Ta4Sn4CN [I-4], (103) surface by ML-r2SCAN -> work function φ 4.28 eV
YDySi<sub>2</sub>(100) surface [Pmma, no. 51] by ML-r2SCAN -> work function φ 3.38 eV
Hf<sub>4</sub>AlC<sub>2</sub>(132) surface [Cmcm, no. 63] by ML-r2SCAN+rVV10 -> work function φ 3.76 eV
Mg<sub>4</sub>N<sub>5</sub>(310) surface [I4/m, no. 87] by ML-PBEsol -> work function φ 3.48 eV
BaAu<sub>2</sub>GaGe(118) surface [I-4m2, no. 119] by ML-r2SCAN -> work function φ 3.36 eV
Mg7In2 [Cmmm], (131) surface by ML-r2SCAN -> work function φ 3.79 eV
Ti<sub>3</sub>NiMg<sub>2</sub>(11-20) surface [P-3m1, no. 164] by ML-r2SCAN+rVV10 -> work function φ 4.08 eV
SnAsTe<sub>3</sub>(11-20) surface [R3m, no. 160] by ML-r2SCAN -> work function φ 4.73 eV
Zn<sub>3</sub>GaN(111) surface [Pm-3m, no. 221] by ML-r2SCAN -> work function φ 4.71 eV
Ba<sub>4</sub>MgSn<sub>3</sub>(211) surface [I4/mcm, no. 140] by ML-r2SCAN -> work function φ 2.54 eV
NpAs<sub>3</sub>(101) surface [P2<sub>1</sub>/m, no. 11] by ML-r2SCAN+D4 -> work function φ 4.53 eV
BiRu2Zn [I4/mmm], (112) surface by ML-r2SCAN -> work function φ 4.36 eV
La<sub>2</sub>Fe<sub>9</sub>Sb<sub>3</sub>(11-1) surface [C2/c, no. 15] by ML-r2SCAN -> work function φ 3.55 eV
NiPt<sub>2</sub>In<sub>6</sub>(112) surface [I4/mmm, no. 139] by ML-r2SCAN -> work function φ 4.26 eV
La<sub>2</sub>Be<sub>3</sub>ZnGe<sub>4</sub>(001) surface [P4<sub>2</sub>/mcm, no. 132] by ML-r2SCAN -> work function φ 3.91 eV
Bi<sub>3</sub>As<sub>2</sub>P<sub>2</sub>(111) surface [Cmmm, no. 65] by ML-r2SCAN+rVV10 -> work function φ 4.28 eV